Approximate values: calculated results with some random noise added.

For a F interstitial defect next to a F interstitial defect (F_i–F_i) in alpha-quartz SiO2 (P3221, #154) (remark: F_i can rearrange into a lower defect), the binding energy ((F_i-F_i)^2- formed from F_i^1- + F_i^1-, isolated defects minus complex) expected from approximate DFT-HSE06 is about -0.71 eV.
The approximate DFT-HSE06 result for the binding energy ((Cl_O-Si_Zr)^1- formed from Cl_O^1+ + Si_Zr^2-, isolated defects minus complex) of a Si-for-Zr substitution next to a Cl-for-O substitution (Si_Zr–Cl_O) in m-ZrO2 (remark: some electrons of Si_Zr(-2) may be the host's own) is about 1.03 eV.
For a S-for-As substitution next to a B-for-Ga substitution (S_As–B_Ga) in GaAs, the binding energy ((B_Ga-S_As)^0 formed from B_Ga^0 + S_As^1+ + e⁻, isolated defects minus complex) at the approximate DFT-HSE06 level of theory is -0.21 eV.
Turning to an Al-for-Zn substitution next to an Ag-for-Zn substitution (Al_Zn–Ag_Zn) in ZnO, the approximate DFT-HSE06 binding energy ((Ag_Zn-Al_Zn)^1+ formed from Ag_Zn^0 + Al_Zn^1+, isolated defects minus complex) amounts to about 0.22 eV.
The approximate DFT-HSE06 data give the binding energy (n-type limit, EF = Ec, isolated defects minus complex) for a substitutional Se impurity next to a substitutional Pt impurity (Se_Si–Pt_Si) in Si as about 1.07 eV.
Our approximate DFT-HSE06 estimate of the binding energy (EF = Ev + Eg/2, isolated defects minus complex) for Al on Si's site next to B on Si's site in Si2N2O (Cmc21) is -0.35 eV.
With approximate DFT-HSE06, the binding energy ((Hf_Al-V_Al)^2- formed from Hf_Al^1+ + V_Al^3-, isolated defects minus complex) for an Al monovacancy next to a Hf-for-Al substitution (V_Al–Hf_Al) in AlN (remark: v_Al can rearrange into a lower defect) is about 2.13 eV.
The approximate PBE0 data give the binding energy ((La_Zr-N_O)^1+ formed from La_Zr^1- + N_O^2+, isolated defects minus complex) for a N-for-O substitution next to a La-for-Zr substitution (N_O–La_Zr) in monoclinic ZrO2 as 1.0 eV.
The entry for a Sr-for-Zr substitution next to a Nb-for-Zr substitution (Sr_Zr–Nb_Zr) in m-ZrO2 (remark: the host may rearrange around Nb_Zr–Sr_Zr(+1); the host may rearrange around Sr_Zr(0)) records the approximate DFT-HSE06 binding energy ((Nb_Zr-Sr_Zr)^1+ formed from Nb_Zr^1+ + Sr_Zr^0, isolated defects minus complex) as about 0.17 eV.
In approximate DFT-HSE06, the binding energy ((Ga_Si-Sn_Si)^0 formed from Ga_Si^1- + Sn_Si^0 + h⁺, isolated defects minus complex) associated with a substitutional Sn impurity next to a substitutional Ga impurity (Sn_Si–Ga_Si) in Si is about 0.2 eV.
For reference, the approximate PBE0 binding energy ((C_O-Cl_O)^1- formed from C_O^2- + Cl_O^1+, isolated defects minus complex) for C on O's site next to Cl on O's site in beta-Ga2O3 (C2/m) is about 1.28 eV.
For Ca on Zr's site next to a vacancy of O in monoclinic ZrO2 (P21/c), the binding energy ((Ca_Zr-V_O)^2- formed from Ca_Zr^2- + V_O^0, isolated defects minus complex) expected from approximate DFT-r2SCAN is about 0.0 eV.
The short answer is that the approximate DFT-r2SCAN binding energy ((O_S-V_W)^0 formed from O_S^0 + V_W^0, isolated defects minus complex) for O on S's site next to a vacancy of W in 2H-WS2 (P63/mmc) is about 0.67 eV.
Note on a Mg-for-Al substitution next to a Ge-for-Al substitution (Mg_Al–Ge_Al) in AlN: binding energy ((Ge_Al-Mg_Al)^0 formed from Ge_Al^1+ + Mg_Al^1-, isolated defects minus complex) with approximate DFT-HSE06 is 0.10 eV.
Note that the approximate DFT-HSE06 binding energy ((Al_Si-Pt_Si)^1- formed from Al_Si^1- + Pt_Si^0, isolated defects minus complex) for a substitutional Pt impurity next to a substitutional Al impurity (Pt_Si–Al_Si) in Si is about 0.59 eV.
System: a Hf-for-Al substitution next to a C-for-O substitution (Hf_Al–C_O) in α-Al2O3 (R-3c, #167) (remark: C_O–Hf_Al(+5) may not be converged; the host may rearrange around C_O–Hf_Al(+5); C_O(+4) may not be converged); functional: approximate DFT-HSE06; binding energy ((C_O-Hf_Al)^5+ formed from C_O^4+ + Hf_Al^1+, isolated defects minus complex): -1.4 eV.
Applied to a Re-for-Mo substitution next to a N-for-S substitution (Re_Mo–N_S) in 2H-MoS2 (remark: the donor level of Re_Mo is probably too deep), approximate DFT-HSE06 gives the binding energy (p-type limit, EF = Ev, isolated defects minus complex) as -0.1 eV.
If you need the binding energy (EF = Ev + Eg/2, isolated defects minus complex) for Ca on Al's site next to Y on Al's site in wurtzite AlN (P63mc), approximate DFT-HSE06 gives 0.12 eV.
